Estimated by a model fitted to DFT

ML-predicted r2SCAN+rVV10 gives Mo (110) with a WN (10-12) overlayer an ideal work of separation (W<sub>sep</sub>) of 5.15 J/m2.
ML-predicted r2SCAN+rVV10 gives Pm-3m Sr3SnO(100) on Pca21 ZrO2(100) (remark: this method failed a lab check: work of separation) an ideal work of separation (W<sub>sep</sub>) of 1.79 J/m2.
ML-predicted r2SCAN+rVV10 gives Pd<sub>2</sub>Ge (10-10) with a Hf<sub>2</sub>Si (101) overlayer an ideal work of separation (W<sub>sep</sub>) of 3.89 J/m2.
ML-predicted r2SCAN+rVV10 predicts that Ba<sub>2</sub>ZnN<sub>2</sub> (001) with a ZnSe (100) overlayer has an ideal work of separation (W<sub>sep</sub>) of 1.42 J/m2.
ML-predicted r2SCAN+rVV10 predicts that R-3c InF3(01-12) on Fm-3m BaF2(111) has an ideal work of separation (W<sub>sep</sub>) of 1.01 J/m2.
ML-predicted r2SCAN+rVV10 predicts that Hf<sub>5</sub>Si<sub>3</sub> (0001) with a Ti (0001) overlayer has an ideal work of separation (W<sub>sep</sub>) of 4.24 J/m2.
ML-predicted r2SCAN+rVV10 predicts that ZrTe (10-10) with an Ir<sub>4</sub>Si<sub>5</sub> (001) overlayer has an ideal work of separation (W<sub>sep</sub>) of 0.94 J/m2.
ML-predicted r2SCAN+rVV10 gives Pt<sub>3</sub>Si (11-1) with a B<sub>13</sub>C<sub>2</sub> (0001) overlayer an ideal work of separation (W<sub>sep</sub>) of 4.43 J/m2.
ML-predicted r2SCAN+rVV10 predicts that BiTaO<sub>4</sub> (110) with a TaGe<sub>2</sub> (10-10) overlayer (remark: this method failed a lab check: work of separation) has an ideal work of separation (W<sub>sep</sub>) of 1.95 J/m2.
ML-predicted r2SCAN+rVV10 gives Sc<sub>2</sub>Te<sub>3</sub> (001) with a Mo<sub>3</sub>Ga (110) overlayer (remark: this method failed a lab check: work of separation) an ideal work of separation (W<sub>sep</sub>) of 1.88 J/m2.
ML-predicted r2SCAN+rVV10 gives Pm-3n V3Sb(100) on Pm-3m TmAu(100) an ideal work of separation (W<sub>sep</sub>) of 3.29 J/m2.
ML-predicted r2SCAN+rVV10 predicts that SrS<sub>2</sub> (001) with a tetragonal GeO<sub>2</sub> (100) overlayer has an ideal work of separation (W<sub>sep</sub>) of 0.88 J/m2.